According to ML-r2SCAN+rVV10, Fm-3m Al(111) on P6/mmm YCu5(0001), fit 2 (remark: this method failed a lab check) has an interfacial work of separation of 3.03 J m-2.

At the ML-r2SCAN+rVV10 level, VIr$_{3}$ (110) deposited on Gd$_{3}$NbO$_{7}$ (010) (remark: this method failed a lab check) shows an interfacial work of separation of 1.66 J m-2.